Estimates, from a fitted model

# ML-estimated volume per atom [Å³]; ML-estimated formation energy [eV per atom]; ML-estimated melting point [K]; ML-estimated shear modulus [gigapascals]
WCo3Yb3O12 11.08 -2.55 1937 81
DySi4NiIr4Rh4 14.15 -0.80 1866 95
Ba2MnS2Cl (R-3m) 27.5 -2.13 1453 20.5
C4H2STe 16.25 0.27 567 5.6
Bi6Ti3S10Br (Pnma, orthorhombic) 23.7 -0.78 1114 21.0
CdAlMg3Li3F14 10.87 -3.48 1100 36.2
Mn7Ca4Sb8 26.5 -0.56 1411 25.6
Ni9Pr5 16.91 -0.31 1267 28.0